compound & space group & method & predicted band gap [eV] \\
\hline
CsGeO$_{10}$N$_{3}$ & P2$_{1}$ & ML-hybrid DFT (HSE06) & 4.67 \\
YAl31Sb16P16 & C2 & ML-HSEsol & 1.69 \\
Sn$_{2}$Cd$_{2}$AsP$_{3}$ & C2 & ML-G0W0 from HSE06 with spin-orbit coupling & 0.98 \\
BeK$_{2}$GeS$_{4}$ & P2/c & ML-hybrid DFT (HSE06) & 3.67 \\
Mg$_{2}$Y$_{2}$O$_{5}$ & P2$_{1}$/m & ML-DD-r2SCANH with spin-orbit coupling & 6.60 \\
Cs2LiNbO4 & Pm-3n & ML-PBE0 & 6.66 \\
Al$_{2}$Si$_{2}$Se$_{7}$ & C2 & ML-GW (G0W0 from r2SCAN) & 3.60 \\
HfAg$_{2}$Tl$_{2}$O$_{4}$ & C222 & ML-G0W0 with spin-orbit coupling & 2.35 \\
TaLi$_{3}$O$_{4}$ & Pmn2$_{1}$ & ML-hybrid DFT (HSE06) & 7.05 \\
YSiP$_{2}$AuS$_{8}$ & C2 & ML-G0W0 with spin-orbit coupling & 3.27 \\
RhHg$_{3}$Rb$_{3}$FrBr$_{4}$F$_{9}$ & Pc & ML-hybrid DFT (HSE06) & 2.82 \\
Co3Bi8Te7O31 & Imm2 & ML-hybrid DFT (HSE06) & 3.17 \\
V$_{16}$FeBi$_{15}$O$_{64}$ & I$\bar{4}$m2 & ML-hybrid DFT (HSE06) & 3.46 \\
K4FeTe3 & R-3m & ML-G0W0 with spin-orbit coupling & 2.38 \\
C$_{9}$H$_{13}$NO$_{2}$S & P2$_{1}$ & ML-hybrid DFT (HSE06) & 5.27 \\
PtLi$_{2}$I$_{4}$ & I4/mmm & ML-hybrid DFT (HSE06) & 1.81 \\
HgAg$_{3}$Rb$_{6}$As$_{7}$ & Pnma & ML-G0W0 with spin-orbit coupling & 1.73 \\
CrSc$_{2}$H$_{6}$ & Fm$\bar{3}$m & ML-hybrid DFT (HSE06) & 1.44 \\
HgB4O7 & Pmn21 & ML-hybrid DFT (HSE06) & 3.68 \\
RhCoCaO$_{4}$ & Pnma & ML-hybrid DFT (HSE06) & 2.59 \\
Mg4Ca5B6N12 & P-43m & ML-DD-RSH-CAM with spin-orbit coupling & 4.70 \\
B2Ca2IrO10Sb & No. 15 & ML-hybrid DFT (HSE06) & 1.86 \\
Cs3Be2H7 & I4/mmm & ML-hybrid DFT (HSE06) & 4.60 \\
KTlF2 & P4/nmm & ML-hybrid DFT (HSE06) & 3.93 \\